Estimated by a model fitted to DFT

According to ML-HSE06, Re on Hf's site next to interstitial F in monoclinic HfO2 has a binding energy (positive if they attract) (Re_Hf(-2) + F_i(-1) → Re_Hf–F_i(-3)) of -0.22 eV. At the ML-estimated HSE06 level, F on N's site next to Sn on Ga's site in α-GaN shows a binding energy (positive if they attract) (F_N(0) + Sn_Ga(+1) → F_N–Sn_Ga(+1)) of 1.11 eV. According to surrogate HSE06, Ta at an Al site beside Cl replacing an O atom in alpha-Al2O3 has a binding energy associated with Cl_O(+1) + Ta_Al(+2) → Cl_O–Ta_Al(+3) of -0.81 eV. According to surrogate HSE06, the In_Zr-Fe_i complex in HfZrO4 (space group Pc) (an ordered alloy) has a binding energy in the neutral charge state of 3.36 eV. At the estimated HSE06 level, a complex of Fe substituting for Al and Ti replacing an Al atom in wurtzite AlN shows a binding energy (positive if they attract) (Fe_Al(0) + Ti_Al(+1) → Fe_Al–Ti_Al(+1)) of 0.05 eV. At the ML-HSE06 level, Hf substituting for Ti in the first coordination shell of substitutional Na on the Ti site in rutile TiO2 shows a binding energy for Hf_Ti(0) + Na_Ti(-1) + h⁺ → Hf_Ti–Na_Ti(0) of 0.12 eV. At the surrogate HSE06 level, the W_In-W_In complex in bixbyite In2O3 shows a binding energy (positive if they attract) (between neutral defects) of -0.97 eV. At the estimated HSE06 level, Mg at a site normally held by Ga and substitutional Cu on the Ga site on neighbouring sites in beta-Ga2O3 (space group C2/m) shows a binding energy (positive if they attract) (Fermi level at mid-gap) of -0.23 eV. At the ML-estimated HSE06 level, Br on Si's site next to interstitial Na in silicon shows a binding energy (positive if they attract) (Br_Si(0) + Na_i(+1) + e⁻ → Br_Si–Na_i(0)) of 0.81 eV. At the estimated HSE06 level, C on P's site next to interstitial C in zinc-blende InP shows a binding energy of the neutral pair of 2.28 eV. According to surrogate HSE06, C on Hf's site next to interstitial Fe in HfSiO4 (space group I41/amd) has a binding energy for C_Hf(-1) + Fe_i(0) → C_Hf–Fe_i(-1) of 3.41 eV. At the ML-predicted HSE06 level, a nearest-neighbor pair of Ca substituting for Mo and substitutional Ba on the Mo sublattice in bulk 2H-MoS2 shows a defect-pair binding energy for Ba_Mo(0) + Ca_Mo(-1) → Ba_Mo–Ca_Mo(-1) of 1.51 eV. At the ML-predicted HSE06 level, one Pd atom in place of a host C atom in the first coordination shell of one Cr atom in an interstitial position in diamond shows a binding energy of the 0 complex of 4.54 eV. At the estimated HSE06 level, Be on B's site next to Na on B's site in c-BAs shows a charge-conserving binding energy for Be_B(-1) + Na_B(-1) → Be_B–Na_B(-2) of -0.16 eV. At the estimated HSE06 level, the nearest-neighbour pair of the Si_O substitutional defect and the Ni_i defect in wurtzite ZnO (space group P63mc) shows a binding energy (positive if they attract) (Si_O(0) + Ni_i(0) → Si_O–Ni_i(0)) of 0.83 eV. At the ML-estimated HSE06 level, a nearest-neighbor pair of C replacing a Se atom and substitutional Be on the Zn sublattice in zinc-blende ZnSe shows a neutral complex dissociation energy of 0.1 eV.